* (112̄0)-oriented InAl₂Ta₁₂B₃ surface [P3m1]: an ML model of the study of adsorption in HSE06 (starting from r2SCAN's structures) HSE06 ΔE_ads(H) -1.23 eV
* Hf₂SiSe [P6₃/mmc]: ML-r2SCAN+rVV10 modulus of rigidity (G) 78 GPa
* Ir(110)–1L-PdSe₂ interface: ML-r2SCAN+rVV10 with HSE06 band edges (remark: this method failed a lab check) Schottky barrier to the conduction band 1.04 eV
* MgBr₂(0001)/RuTe₂(110) heterojunction: ML-r2SCAN+rVV10 with HSE06 band edges VBO (film − the substrate) -2.70 eV
* Zn₁₆S₁₅ [I4̄3m], S vacancy (V_S), in the growth regime where the defect forms most readily: ML-r2SCAN with HSE06 band edges (remark: further charges may be stable) defect formation energy E^f for a mid-gap Fermi level 1.99 eV
* interface of In₀.₀₆₂₅Al₀.₂₅Ga₀.₆₈₇₅As with InP on GaAs(110): ML-HSE06 + SOC (remark: this method failed a lab check) CBO (second layer − the first layer) -0.28 eV
* CaZn₃S₄O₁₂ [R32]: ML-r2SCAN K_0 77 GPa
* BeSi2C2 [R3m]: ML-r2SCAN, quasi-harmonic to first order r2SCAN-calculated average linear thermal expansivity at room temperature 3.7 ppm/K
* TaRuMn4 [F-43m]: ML-r2SCAN Drude plasma frequency 1.80 eV
* Ge₂CN₄ [Aea2], C_N + N_C antisite pair, charge: 0: ML-r2SCAN defect formation energy E_form of a closely spaced antisite pair 2.83 eV
* Nb₂Ga₂Sr₃BaO₁₂ [P4₂/mcm]: ML-r2SCAN modulus of rigidity (G) 101 GPa
* Rh₃Zr [P6̄m2]: ML-r2SCAN room-temperature resistivity 21.1 uOhm cm
* film of Ta(110) on ZnO₂H₂(001): ML-r2SCAN+rVV10 with HSE06 band edges (remark: this method failed a lab check) Schottky barrier to the conduction band 0.99 eV
* AgInGeO4 [I-4]: ML-r2SCAN estimated band gap 0.99 eV
* Pt(111)–Mo₂N(001) interface: ML-r2SCAN+rVV10 (remark: this method failed a lab check) work of separation 4.00 J/m2
* interface of Ba₀.₅Sr₀.₅Zr₀.₂₅Ti₀.₇₅O₃ with LaIn₀.₅Al₀.₅O₃ on AgSbO₃(001): an ML model of a dielectric-dependent hybrid + SOC (remark: this method failed a lab check) VBO (first layer − the second layer) 0.22 eV
* Zn18Fe10Pd5Au3 [C2/m], (112) surface: ML-r2SCAN surface energy γ 1.37 J/m2
* interface of Sr₀.₅Pb₀.₅Hf₀.₅Ti₀.₅O₃ with BaTiO₃ on KNb₀.₇₅Sb₀.₂₅O₃(001): an ML model of a dielectric-dependent hybrid + SOC (remark: this method failed a lab check) CBO (second layer − the first layer) -0.93 eV
* Sr2OZn [Amm2]: ML-r2SCAN modulus of rigidity (G) 20.7 GPa
* RhGa₅Y₂O₁₂ [P1̄]: ML-HSE06 estimated band gap 3.58 eV
* amorphous Se₃₉Te₂₆Si₂₀Sb₁₅: ML-r2SCAN+rVV10 (remark: a learned potential made the glass) E_form -0.20 eV/atom
* (101)-oriented SiTe₂ surface [I4̄2d], from the bulk band edges: ML-r2SCAN+rVV10 ionisation energy 5.53 eV
* amorphous Mg4Se65Te31: ML-r2SCAN+rVV10 (remark: a learned potential made the glass) modulus of elasticity in tension 15.9 GPa
* Sr₃SiO(100)/Na₂HgO₂(110), fit 4: ML-r2SCAN+rVV10 (remark: this method failed a lab check) work of separation 0.93 J/m2